Estimates, from a fitted model

# ML-estimated hardness [GPa]; ML-estimated formation energy [eV/atom]; ML-estimated elastic modulus [GPa]
B1.1Rh0.75Ir0.25 = 13.3 -0.39 275
V5SiN2 = 13.0 -0.9 339
Ta0.2V0.8C = 31.6 -0.59 472
As2DyMn2 = 4.01 -0.8 101
HfAl2.6Zn0.4 = 4.39 -0.42 188
Ga0.7As1.3Pt (Pa-3) = 6.8 -0.50 131
Cu2MgS6Zr2 = 3.24 -1.4 80
La0.18Ho2.82NbO7 = 8.8 -3.7 195
Nb0.9Rh0.1 = 4.06 -0.12 145
Ge1.928Sb1.82Te4.64Sn0.2452Pb0.3678 (P-3m1) = 0.80 -0.20 51
PtSi2 = 10.3 -0.44 188
GeO6Se2Tl2 = 2.07 -1.1 51
As3GdSi (Pbca) = 4.70 -0.71 90
rhodium pernitride = 25.1 0.20 450
PtSn2Sr (Cmcm) = 2.74 -0.76 73
BiRu = 2.71 0.17 127
GdMn2P2 = 5.4 -1.0 137
NbTaZr = 3.24 -0.05 86
LuCu3 = 3.49 -0.23 104
Sn0.85Bi0.035Sb0.102PtS0.018 = 5.7 -0.52 120
BRh3 = 7.6 -0.23 240
O6S2Sr = 2.32 -2.0 26.6
Ta0.62V0.38C = 33.3 -0.67 503
Mn2Si2Ta = 13.3 -0.46 294